Estimates, from a fitted model

Columns: ML-estimated band gap [eV]; ML-estimated zero-frequency dielectric constant
Ga4GeFe4S12, 1.54 10.5
NaSbSe2O7, 4.23 10.2
BN0.98S0.02 (space group P-6m2), 5.85 5.1
Cs2.85Au0.15Sb, 1.17 12.4
Ca3Co2(ClO2)2, 2.66 11.5
ZrHg6P4Cl6, 1.89 17.4
Fe2CoS4, 0.46 15.7
BaLaO2Cl, 5.02 19.4
Si0.09H8C2.91N3O3 (space group P2_1/c), 4.98 3.77
AlNb4O8, 0.74 18.0
K2AgBiCl6, 2.70 11.6
NaEr2PS10, 2.60 9.7
Li0.1Cu1.9ZnGeSe4, 1.39 11.7
Li6VBr0.24Cl7.76, 3.81 6.8
Rb0.1Cs0.9SmGeSe4, 2.25 11.2
CuAg2SbO3, 1.95 11.9
NaDySe2S6, 1.97 10.0
TaCrO3, 0.69 22.2
LiTmS2, 3.63 14.6
K0.03Na0.97Cl, 8.38 5.7
Cs2Mn2PdCl8, 2.28 6.4
CrSF, 1.78 10.2
Cs2NaScCl5.76Br0.24, 5.44 7.5
Ba10Mg3Ga2Te3O25, 3.90 15.0
CoPSe3, 1.41 11.0
Ni0.9Nb0.1O, 3.26 12.8
Mn0.06Sc0.94TlTe2, 0.59 27.0
Si0.664Sn0.166Ti0.155S2 (space group P-3m1), 1.98 12.2
Sn3N3.8C0.2, 1.78 18.8
CdGaSb0.14As0.86S (space group R3m), 1.49 11.6
BiVS2O8, 2.27 16.9
Mn3Ta1.3V0.7O8, 2.33 18.6